amorphous Hf52Si37La11 oxide
functional: ML-r2SCAN with HSE06's shift
remark: a learned potential made the glass; this method failed a lab check
estimated Tauc gap: 5.91 eV

amorphous B46Ti30Al24 oxide
functional: ML-r2SCAN with HSE06's shift
remark: a learned potential made the glass; this method failed a lab check
estimated Tauc gap: 4.33 eV

amorphous silicon aluminum barium oxynitride (Al/(Si+Al+Ba) = 0.13, Ba/(Si+Al+Ba) = 0.1, N/(N+O) = 0.32)
functional: ML-r2SCAN with HSE06's shift
remark: a learned potential made the glass; this method failed a lab check
estimated Tauc gap: 5.35 eV

a-Ta<sub>0.83</sub>Si<sub>0.1</sub>Zr<sub>0.07</sub>O<sub>2.42</sub>
functional: ML-r2SCAN with HSE06's shift
remark: a learned potential made the glass; this method failed a lab check
estimated Tauc gap: 4.75 eV

a-Sb<sub>0.38</sub>Se<sub>0.62</sub>
functional: ML-r2SCAN with HSE06's shift
remark: a learned potential made the glass; this method failed a lab check
estimated Tauc gap: 1.37 eV

a-Ti<sub>0.58</sub>Hf<sub>0.26</sub>Zr<sub>0.16</sub>O<sub>2</sub>
functional: ML-r2SCAN with HSE06's shift
remark: a learned potential made the glass; this method failed a lab check
estimated Tauc gap: 4.16 eV

a-Y<sub>0.66</sub>Al<sub>0.27</sub>Hf<sub>0.07</sub>O<sub>1.535</sub>
functional: ML-r2SCAN with HSE06's shift
remark: a learned potential made the glass; this method failed a lab check
estimated Tauc gap: 5.52 eV

amorphous Si67Li17Ca9Ti7 oxide
functional: ML-r2SCAN with HSE06's shift
remark: a learned potential made the glass; this method failed a lab check
estimated Tauc gap: 4.81 eV